Machine-learning estimates, not calculations

Formula, Theory, Remark, Result
P6_3/mmc Ru(10-10)/P6_3/mmc Cd(0001) junction, estimated r2SCAN+rVV10, -, ideal work of separation (W_sep) 2.9 J/m2
Pm-3m LaCd(100)/R-3m CuGaO2(01-12) junction, estimated r2SCAN+rVV10, this method failed a lab check: work of separation, ideal work of separation (W_sep) 1.8 J/m2
I4/mmm Na2HgO2(001)/Aea2 Si2CN4(100) junction, estimated r2SCAN+rVV10, -, ideal work of separation (W_sep) 1.2 J/m2
P6_3/mmc Ti2InN(0001)/Fm-3m ScSb(100) junction, estimated r2SCAN+rVV10, -, ideal work of separation (W_sep) 2.8 J/m2
Fd-3m TiW(110) [bcc (110)]/P6_3/mmc VP(10-10) junction, estimated r2SCAN+rVV10, -, ideal work of separation (W_sep) 4 J/m2
Pm-3m MgAu(100)/Fm-3m CaF2(111) junction, estimated r2SCAN+rVV10, this method failed a lab check: work of separation, ideal work of separation (W_sep) 0.8 J/m2
P6/mmm TiB2(0001)/Pnma YCuS2(001) junction, estimated r2SCAN+rVV10, this method failed a lab check: work of separation, ideal work of separation (W_sep) 2.6 J/m2
Imm2 Cu2GeTe3(010)/P6_3/mmc NiAs(10-11) junction, estimated r2SCAN+rVV10, -, ideal work of separation (W_sep) 1 J/m2
P6_3/mmc Ti(10-10)/C2/m NbTe2(20-1) junction, estimated r2SCAN+rVV10, -, ideal work of separation (W_sep) 2.3 J/m2
P-3m1 Ta2C(10-10)/I4/mcm Mo5Si3(100) junction, estimated r2SCAN+rVV10, -, ideal work of separation (W_sep) 5.6 J/m2
Na(110) on TiSi2(001) (C49 structure), estimated r2SCAN+rVV10, "this method has passed no lab check, and failed one on pairs that react", separation work 1 J/m2
Fm-3m Yb(100)/Pnma NdScO3(100) junction, estimated r2SCAN+rVV10, this method failed a lab check: work of separation, ideal work of separation (W_sep) 1.4 J/m2
P4/mmm TiAlN2(001) [rock salt (100)]/Fddd TiSi2(001) junction, estimated r2SCAN+rVV10, -, ideal work of separation (W_sep) 2.7 J/m2
Fm-3m Al(111)/Fm-3m Au(111) junction, estimated r2SCAN+rVV10, -, ideal work of separation (W_sep) 2.8 J/m2
Fm-3m Th(110)/P2_1/m TaSe3(10-2) junction, estimated r2SCAN+rVV10, -, ideal work of separation (W_sep) 2.4 J/m2
P6_3/mmc Pm(0001)/P6/mmm ZrB2(0001) junction, estimated r2SCAN+rVV10, -, ideal work of separation (W_sep) 3.9 J/m2
P63/mmc BaAgP(10-10) on P4/nmm AcOBr(001), estimated r2SCAN+rVV10, -, ideal work of separation (W_sep) 0.4 J/m2
Fm-3m ZrN(100) on I4/mcm Ir3Si(101), estimated r2SCAN+rVV10, -, ideal work of separation (W_sep) 3.4 J/m2
P4/mmm MnPt(001)/Pnma FeB(210) junction, estimated r2SCAN+rVV10, -, ideal work of separation (W_sep) 4 J/m2
Pnma BaCu2Se2(101)/P-3m1 SrMg2Bi2(0001) junction, estimated r2SCAN+rVV10, -, ideal work of separation (W_sep) 0.8 J/m2
Pm-3m ZrRu(100)/I4/mcm Hf2Si(101) junction, estimated r2SCAN+rVV10, -, ideal work of separation (W_sep) 5.1 J/m2
CuZn(110) bonded to diamond-structured C(110), estimated r2SCAN+rVV10, this method failed its lab check, separation work 3 J/m2
CoAl(110) bonded to WSi2(101), estimated r2SCAN+rVV10, "this method has passed no lab check, and failed one on pairs that react", separation work 4.2 J/m2
R3m NiS(02-21)/P-3m1 HfTe2(0001) junction, estimated r2SCAN+rVV10, -, ideal work of separation (W_sep) 0.5 J/m2